Estimates, from a fitted model

# ML-estimated lattice constant c [nm]; ML-estimated ΔH_f [eV per atom]; ML-estimated Debye temperature θ_D [kelvin]
TiCuMg (P-62m) | 0.4738 -0.11 360
Ta$_2$PdO$_6$ (P4$_2$/mnm, No. 136) | 0.803 -2.54 439
Co$_7$Y$_6$Ge$_{21}$ (P4/mbm, No. 127) | 0.689 -0.53 340
La$_2$S$_3$N$_6$ (R$\bar{3}$c, No. 167) | 0.952 -0.60 298
Rh3Si0.1P0.9 (I-4) | 0.4919 -0.56 339
Co$_3$MoB$_2$ (P6/mmm, No. 191) | 0.3892 -0.28 621
Pb$_6$ErCr$_6$ (P6/mmm, No. 191) | 0.803 0.06 239
I12ReS2 (R-3) | 1.522 -0.02 101
CePt$_3$B$_{0.25}$Si$_{0.75}$ (P4mm, No. 99) | 0.672 -0.99 229
Ca6La4W9O36 (R3c) | 1.322 -2.90 325
ZnNbNaO$_4$ (P4$_1$22, No. 91) | 0.902 -2.46 445
PrSiNi (P4/nmm, No. 129) | 0.934 -0.76 264
Ti2Al0.99Fe0.01N (P63/mmc) | 1.412 -1.19 727
ScSrGeF (P4/nmm, No. 129) | 1.200 -2.08 337
ZnCaAs$_2$ (P4/nmm, No. 129) | 1.040 -0.76 298
Y4COF6 (R3m) | 1.676 -3.66 426
AgOsCl$_3$I$_3$ (P$\bar{4}$c2, No. 116) | 0.991 -0.40 115
MgGaCu$_{0.4}$Au$_{1.6}$ (P6$_3$/mmc, No. 194) | 0.983 -0.36 249
In$_2$Pd (I4/mcm, No. 140) | 0.4742 -0.49 223
Ag3MoO3F3 (R3) | 1.127 -1.47 165
LuSi$_3$Ir (I4mm, No. 107) | 1.059 -0.76 335
Rb$_{0.8}$K$_{1.2}$Se (P$\bar{3}$m1, No. 164) | 0.788 -1.33 171
Be$_2$EuBaH$_8$ (P$\bar{3}$m1, No. 164) | 0.775 -0.45 367
La3MnAlS7 (P63) | 0.590 -2.04 283